Machine-learning estimates, not calculations

monoclinic Ga2O3, pair made of substitutional Si on the O site and a F interstitial by surrogate HSE06 (remark: shallow levels aren't counted) → trap level E_t − E_v (3+/4+) 1.01 eV
m-HfO2, pair made of substitutional F on the O site and a Cr interstitial by ML-predicted HSE06 (remark: shallow levels aren't counted) → trap level E_t − E_v (−/0) 5.03 eV
zinc-blende InP in No. 216, pair made of substitutional Cu on the In site and a P antisite on the In site by ML-estimated HSE06 → binding energy of the complex (energy released on pairing) for neutral defects 2.54 eV
α-quartz O2Si, pair made of substitutional Te on the O site and a F interstitial by surrogate HSE06 (remark: shallow levels aren't counted) → trap level E_t − E_v (0/+) 3 eV